- Sc5Rh6Sn [Immm]: ML-r2SCAN G-modulus 52 GPa
- Cu8Zn [I4/mmm]: ML-r2SCAN G-modulus 53 GPa
- Sc3AlSe6 [Cmc21]: ML-r2SCAN G-modulus 29.1 GPa
- Hf2Fe4Ru2C7 [P4/mmm]: ML-r2SCAN G-modulus 136 GPa